Estimates, from a fitted model

For each compound: ML-estimated electron affinity [eV]; ML-estimated thermal conductivity [W/(m K)]; ML-estimated enthalpy of formation from the elements [eV/atom]; ML-estimated band gap [eV]; ML-estimated static dielectric constant
Ce2GaN3 (cerium gallium nitride) 2.37 4.15 -1.47 2.4 28
PbBr4 (lead bromide) 4.95 0.55 -0.56 2.1 9
Ba2P0.95Nb0.05Cl 2.30 1.23 -1.88 1.5 15
Te0.7Se0.3 4.70 1.39 -0.03 0.71 33
Zn1.3Ge0.7N2 (No. 186) 3.84 22.5 -0.33 2.7 10
CsLi2Sb (cesium lithium antimonide) 1.69 1.79 -0.64 1.4 13
SnS0.5O1.5 (No. 164) 4.38 8.8 -1.56 2.8 11
Zn1.53Pb0.47N2 (zinc lead nitride) 4.42 13.3 0.10 1.0 15
Ba3As2SeS5 2.68 0.79 -1.44 2.1 12
NaAsH21N7O3 1.71 1.56 -0.53 5.3 4.5
Cu2VH12C4Br5 3.63 1.44 -0.33 2.3 4.6
CH5N2SnCl3 3.41 1.09 -0.49 3.4 7.1
Ti4.3V0.7O9 (titanium vanadium oxide) 4.20 3.44 -3.20 1.1 47
Ba3Te5Se6 3.74 0.67 -1.02 1.1 19
Pb0.5Sn0.5Se0.4Te0.6 4.06 0.78 -0.38 0.11 210
CsRb4Pt2Cl13 (cesium rubidium platinum chloride) 3.99 0.66 -1.50 2.1 5.4